At the ML-r²SCAN+rVV10 level, scandium thiophosphate (P2_1/c, monoclinic) shows a first-order pressure coefficient of the electronic gap of -49 meV/GPa.

According to ML-r²SCAN+U, CaAgBr5 (calcium silver bromide) (P2_1/c, monoclinic) has a first-order pressure coefficient of the electronic gap of -56 meV/GPa.